These calculated values have been blurred a little, so none is exact.

For reference, the approximate HSE06 binding energy (positive if they attract) (between neutral defects) for C on Si's site next to interstitial Co in diamond cubic Si (Fd-3m) is 1.10 eV.
Approximate PBE0 puts the transition level above valence band (+6/+4) for N on O's site next to interstitial F in monoclinic ZrO2 (P21/c) (remark: N_O–F_i(+6) can rearrange into a lower defect; the host may rearrange around N_O–F_i(+6); N_O–F_i(+6) may not be converged; N_O–F_i(+4) can rearrange into a lower defect; the host may rearrange around N_O–F_i(+4); N_O–F_i can rearrange into a lower defect) at about 1.3 eV.
Approximate HSE06 | the fluorine–phosphorus complex (F_O–P_Si) in hafnon (hafnium silicate) | metastable transition level above valence band (+1/0) | about 3.36 eV
For a film of AlN (0001)A (P6_3mc) on InS (101) (Pnnm), approximate r2SCAN+rVV10 with HSE06 band edges gives the valence offset (film less substrate) as -1.07 eV.
Property: energy relative to the main interface site (as an interstitial, in the interface); system: the Si/Si0.75Ge0.25(001) heterojunction with Li incorporated interstitially at the interface (1.66×10¹⁴ cm⁻²) (remark: the alloy is an ordered stand-in); approximate HSE06 value: 0.0 eV.
For the hole barrier of Fm-3m La(111) on I41/amd ThSiO4(100) (remark: this method failed a lab check: a barrier's change between two metals on one substrate), approximate r2SCAN+rVV10 with HSE06 band edges yields about 5.13 eV.
The valence offset (film less substrate) for a film of Mg3Sb2 (0001) (P-3m1) on SnS (100) (Pnma), according to approximate r2SCAN+rVV10 with HSE06 band edges, is 1.20 eV.
At the approximate r2SCAN level, the vacancy formation energy for diffusion of molybdenum-site manganese via molybdenum vacancies in bcc molybdenum (Im-3m) is about 2.43 eV.
